compound  symmetry  system  theory  remark  result
RbNiCl3  P63/mmc  -  ML-r2SCAN+U+rVV10  -  maximum sphere-projected spin moment 1.68 Bohr magnetons
CsKPo$_{4}$  P4/mmm, tetragonal  -  ML-r2SCAN meta-GGA  -  absorptive part of the interband relative permittivity at 0.75 eV 5.4
F$_{16}$H$_{11}$N$_{5}$S$_{2}$  P$\bar{1}$, triclinic  -  ML-r2SCAN+rVV10 shifted to the HSE06 gap  -  optical anisotropy Δn (589 nm) 0.0212
La13Cu2  P3m1  -  ML-r2SCAN meta-GGA  -  cohesive energy per atom 3.94 eV atom⁻¹
Fe$_{2}$Bi$_{3}$I$_{15}$  C2, monoclinic  -  ML-r2SCAN+rVV10 and r2SCAN  -  Fröhlich polaron coupling constant for holes 2.51
Ga$_{35}$BN$_{36}$  P3m1, trigonal  -  ML-r2SCAN meta-GGA  -  total intensity of the IR-active modes 25417 km/mol
Li$_{9}$Nd$_{4}$Lu$_{2}$Sc$_{3}$O$_{18}$  P2$_{1}$, monoclinic  -  ML-r2SCAN meta-GGA  -  mean LO phonon frequency ω$_{LO}$ 68.4 meV
Sc$_{6}$La$_{3}$In  P2$_{1}$/m, monoclinic  -  ML-r2SCAN meta-GGA  -  ω$_{p}$,min 1.13 eV
Ba$_{2}$Mn$_{3}$Nb$_{3}$Sn  I4mm, tetragonal  -  ML-r2SCAN meta-GGA  -  daylight transmission at 10 nm thickness 25.6 %
La$_{2}$AgGa$_{2}$  P3m1, trigonal  -  ML-r2SCAN meta-GGA  -  solar absorptance at zero transmittance 41.8 %
HfNiPd  Imma, orthorhombic  -  ML-r2SCAN meta-GGA  -  absorptive part of the interband relative permittivity at 2 eV 26.2
BaSr$_{2}$MgSi$_{2}$O$_{8}$  P$\bar{3}$m1, trigonal  temperature: 300 K  ML-r2SCAN meta-GGA  -  lattice thermal conductivity κ$_{l}$ in the c direction 2.93 W m-1 K-1
TiRh$_{7}$  Pm$\bar{3}$n, cubic  -  ML-r2SCAN meta-GGA  -  average interband dielectric loss factor ε″ over the 800–2500 nm band 84.5
Ge$_{4}$NiS$_{5}$  C2/m, monoclinic  -  ML-r2SCAN+rVV10  -  CIE 1976 lightness 73.6
Si$_{5}$Cu$_{4}$  I4/mmm, tetragonal  -  ML-r2SCAN meta-GGA  probably metallic, and in good metals electrons carry most of the heat  minimum phonon thermal conductivity 1.17 W m-1 K-1
CsMgCl$_{3}$  P6$_{3}$/mmc, hexagonal  -  ML-r2SCAN+rVV10  -  predicted derivative of the smallest direct gap with respect to ln V -4.11 eV
CaYZnSn  Pm$\bar{3}$m, cubic  -  ML-r2SCAN meta-GGA  -  Ranganathan–Ostoja-Starzewski anisotropy index 0.45
CoNb$_{2}$O$_{6}$  Pbcn, orthorhombic  -  ML-r2SCAN+U and HSE06  -  sub-bandgap reflectance 0.147
SrAgFeF$_{7}$  P1, triclinic  -  ML-r2SCAN+U  -  Weiss constant θ -123 K
CsKH$_{2}$Cl$_{4}$  I422, tetragonal  -  ML-r2SCAN shifted to the HSE06 gap  -  long-wavelength birefringence 0.093
SiSb$_{4}$Te$_{7}$  P$\bar{3}$m1, trigonal  -  ML-r2SCAN+rVV10  -  density 6.25 g/cm³
Ba$_{4}$Ga$_{4}$Cu$_{2}$Ge$_{3}$Pt$_{2}$  P$\bar{4}$2m, tetragonal  -  ML-r2SCAN meta-GGA  -  absorptive part of the interband relative permittivity at 1.5 eV 19.2
Cs$_{2}$SO$_{4}$  Ama2, orthorhombic  -  ML-r2SCAN + SOC  -  r2SCAN+SOC band gap 5.57 eV
H$_{3}$La(AlO$_{3}$)$_{2}$  P2$_{1}$/c, monoclinic  temperature: 300 K  ML-r2SCAN meta-GGA  -  lattice thermal conductivity κ$_{l}$ in the c direction 3.25 W m-1 K-1
CsSmSe$_{2}$  R$\bar{3}$m, rhombohedral  temperature: 300 K  ML-r2SCAN+rVV10  -  median velocity of the phonons responsible for heat conduction 1.62 km/s
Ta5SnW4  C2/m  -  ML-r2SCAN meta-GGA  -  bulk modulus 230 GPa
Mg$_{5}$CBi$_{2}$  Pnma, orthorhombic  -  ML-r2SCAN+rVV10  -  V/N 21.8 Å^3/atom
KCO  I4/mmm, tetragonal  temperature: 300 K  ML-r2SCAN meta-GGA  -  4ph percentage of the scattering rate of heat-carrying modes 28.4
CaSnNi$_{4}$  F$\bar{4}$3m, cubic  -  ML-r2SCAN meta-GGA  -  absorptive part of the interband relative permittivity at 5 eV 8.03
CsTi2O7  Fdd2  at 300 K  ML-r2SCAN+U+rVV10  -  lattice thermal conductivity κ$_{l}$ in the c direction 0.83 W m-1 K-1
amorphous Co38Nb27Mn14Sc21  -  -  ML-r2SCAN meta-GGA  a learned potential made the glass  bond length (mean) 2.827 angstrom
BaSr$_{2}$As$_{2}$  P$\bar{3}$m1, trigonal  temperature: 300 K  ML-r2SCAN+rVV10  -  constant-volume heat capacity 1.11 MJ/(m³ K)